Neural-network predictions for possibly hypothetical materials (not first-principles results):

[ML-HSE06 hybrid DFT] CsSbH2F8 [P-1], F vacancy (remark: further charges may be stable): (0/-) charge transition level below the CBM = 2.08 eV